A fitted model's guesses for real and hypothetical materials

compound & symmetry & functional & mean sound velocity vm [km s⁻¹] \\
\hline
Bi2Ni3O11Sc2Tl & P4/mmm, no. 123 & ML-r2SCAN+U & 3.18 \\
strontium scandium vanadium oxide (Sr2ScVO6) & R-3, no. 148 & ML-r²SCAN & 4.44 \\
GaGeO4Tm & Pnma, no. 62 & ML-r²SCAN & 3.12 \\
InRbSeTe & Ima2, no. 46 & ML-r2SCAN+rVV10 & 1.64 \\
Ca-Ag-Bi compound Ca2Ag2Bi & Cmmm, no. 65 & ML-r2SCAN+rVV10 & 1.97 \\
CCoHfIr2Si2 & Cm, no. 8 & ML-r²SCAN & 3.18 \\
Mg-Be-Zn compound MgBe3Zn2 & P6/mmm, no. 191 & ML-r²SCAN & 4.54 \\
gallium niobium sulfide (GaNb2S4) & Imm2, no. 44 & ML-r²SCAN & 2.97 \\
BaCrCoF6 & I-4 & ML-r2SCAN+U & 2.42 \\
InNb3(PO4)6 & R3 & ML-r²SCAN & 3.88 \\
calcium lanthanum tin oxide (Ca2La2Sn2O) & C2, no. 5 & ML-r²SCAN & 2.82 \\
calcium gold arsenide (CaAu6As2) & P4/mmm, no. 123 & ML-r²SCAN & 1.157 \\
Ca2Ru4Al3Si & P-4m2 & ML-r²SCAN & 2.93 \\
nickel antimonide (Ni2Sb) & Cmcm, no. 63 & ML-r²SCAN & 2.69 \\
Cs2KYF6 & Fm-3m & ML-r²SCAN & 2.22 \\
Sr-Y-In compound SrY2In6 & P6/mmm, no. 191 & ML-r²SCAN & 2.32 \\